Within ML-r2SCAN+rVV10, Fm-3m LiF(100) deposited on Fm-3m NaBr(100) (remark: this method failed a lab check) is found to have a work of interfacial separation of 0.19 J/m^2. Pm-3m YPt3(100) deposited on C2/c Lu2SiO5(10-1) was studied in ML-r2SCAN+rVV10 (remark: this method failed a lab check), where its work of interfacial separation equals 1.49 J/m^2. Within ML-r2SCAN+rVV10, Pnnm RuAs2(010) deposited on P-3m1 SrMg2N2(10-11) (remark: this method failed a lab check) is found to have a work of interfacial separation of 0.70 J/m^2. Within ML-r2SCAN+rVV10, P63/mmc Ti(0001) on Pa-3 MgSe2(110) (remark: this method failed a lab check) is found to have a work of interfacial separation of 3.61 J/m^2. P6222 NbSi2(0001) deposited on P63/mmc Nb2GaC(0001), fit 2 was studied in ML-r2SCAN+rVV10 (remark: this method failed a lab check), where its work of interfacial separation equals 5.18 J/m^2. Fd-3m Ge(100) deposited on Pnma PbCl2(001) was studied in ML-r2SCAN+rVV10 (remark: this method failed a lab check), where its work of interfacial separation equals 0.54 J/m^2. Fm-3m ThGe(100) deposited on C2/m Lu2Si2O7(110) was studied in ML-r2SCAN+rVV10 (remark: this method failed a lab check), where its work of interfacial separation equals 0.96 J/m^2. P63/mmc Hf(10-11) deposited on Fm-3m CaSe(100) was studied in ML-r2SCAN+rVV10 (remark: this method failed a lab check), where its work of interfacial separation equals 1.19 J/m^2. Within ML-r2SCAN+rVV10, I4/mmm SnF4(001) deposited on F-43m GaAs(110) (remark: this method failed a lab check) is found to have a work of interfacial separation of 0.35 J/m^2. Within ML-r2SCAN+rVV10, Fm-3m LaP(100) deposited on P4/mbm V3B2(201) (remark: this method failed a lab check) is found to have a work of interfacial separation of 2.23 J/m^2. Within ML-r2SCAN+rVV10, R-3c Al2O3(0001) deposited on R-3m RbPrSe2(0001) (remark: this method failed a lab check) is found to have a work of interfacial separation of 0.56 J/m^2. Fm-3m BaTe(100) on P21/m Zn3Mo2O9(10-2) was studied in ML-r2SCAN+rVV10 (remark: this method failed a lab check), where its work of interfacial separation equals 0.66 J/m^2.